Formula  Functional  Remark  Electron barrier [eV]
amorphous Sm0.7Er0.3O1.5/SiGe3 gate stack  ML-r²SCAN with hybrid band edges  a learned potential made the glass; this method failed a lab check; 4f levels left out  2.1
amorphous Zn0.7Sc0.3O1.15/GaN gate stack  ML-r²SCAN with hybrid band edges  a learned potential made the glass; this method failed a lab check  0.1
amorphous Al0.9Mg0.1O0.88N0.38/4H-SiC gate stack  ML-r²SCAN with hybrid band edges  a learned potential made the glass; this method failed a lab check  0.5
amorphous Sc0.8Si0.2O1.16N0.29 on 4H-SiC  ML-r²SCAN with hybrid band edges  a learned potential made the glass; this method failed a lab check  0.8